Surrogate-model predictions

At the estimated r²SCAN+rVV10 level, YPd3(111)/LaCu2(0001) shows a work per unit area to separate the interface into two free surfaces of 2.83 J m⁻².
At the estimated r²SCAN+rVV10 level, Ti(0001)/NbO(100) shows a work per unit area to separate the interface into two free surfaces of 4.36 J m⁻².
At the estimated r²SCAN+rVV10 level, Pca21 PtGeSe(010) on F-43m InP(100) shows a work per unit area to separate the interface into two free surfaces of 0.84 J m⁻².
According to estimated r²SCAN+rVV10, P63/mmc La(0001) on P4/nmm CuMnAs(100) has a work per unit area to separate the interface into two free surfaces of 2.55 J m⁻².
According to estimated r²SCAN+rVV10, K(100)/Nb3Ge(100) has a work per unit area to separate the interface into two free surfaces of 1.09 J m⁻².
At the estimated r²SCAN+rVV10 level, P213 CoSi(100) on Fm-3m PbSe(111) (remark: this method failed a lab check: work of separation) shows a work per unit area to separate the interface into two free surfaces of 1.02 J m⁻².
According to estimated r²SCAN+rVV10, GeS2(001)/CaIn2P2(0001) has a work per unit area to separate the interface into two free surfaces of 0.54 J m⁻².
At the estimated r²SCAN+rVV10 level, Pd(001) on WSi2(101) (remark: this method has passed no lab check, and failed one on pairs that react) shows a reversible work per unit area to separate the interface into two free surfaces of 4.3 J m⁻².